These calculated values have been blurred a little, so none is exact.

Using approximate r2SCAN with HSE06 band edges, we find that the Ec − EF at the interface for Y₂In/Si (001) (remark: this method failed its lab check) is 0.03 eV.
Approximate r2SCAN+rVV10 with HSE06 band edges puts the Ec − EF at the interface for AlF₃ (0001) with a NbIr₃ (111) overlayer (remark: this method failed a lab check: a barrier's change between two metals on one substrate) at about 3.69 eV.
In the approximate r2SCAN+rVV10 with HSE06 band edges description of the 1L-PbI₂/Pt (111) interface (remark: this method failed a lab check: a barrier's change between two contacts, against spectra), the Ec − EF at the interface is 0.6 eV.
With the approximate r2SCAN+rVV10 with HSE06 band edges functional, the Ec − EF at the interface for Fm-3m LaTe(100) on P63/m Si3N4(11-20) (remark: this method failed a lab check: a barrier's change between two metals on one substrate) works out to about 2.3 eV.
Our approximate r2SCAN with HSE06 band edges estimate of the Ec − EF at the interface for ScIr on AlN(10-10) (remark: this method failed its lab check) is about 2.04 eV.
The Ec − EF at the interface that approximate r2SCAN+rVV10 with HSE06 band edges assigns to LiRhO₂ (101̄4) with a hexagonal NbN (101̄0) overlayer (remark: this method failed a lab check: a barrier's change between two metals on one substrate) is about 2.27 eV.
For reference, the approximate r2SCAN+rVV10 with HSE06 band edges Ec − EF at the interface for Si (111) with a Cr₂AlC (0001) overlayer (remark: this method failed a lab check: a barrier's change between two metals on one substrate) is about 0.1 eV.
Approximate r2SCAN+rVV10 with HSE06 band edges puts the Ec − EF at the interface for the 1L-Bi₂Se₃/Ru (101̄1) interface (remark: the sheet didn't stay whole; this method failed a lab check: a barrier's change between two contacts, against spectra) at -0.55 eV.
The approximate r2SCAN+rVV10 with HSE06 band edges number for the Ec − EF at the interface of the Sc₂Si₂O₇ (110)/Cr (110) interface is about 1.44 eV.
Modelling TiFe/O-terminated diamond (001) (remark: this method failed its lab check) with approximate r2SCAN with HSE06 band edges, one finds that the Ec − EF at the interface is about 2.94 eV.
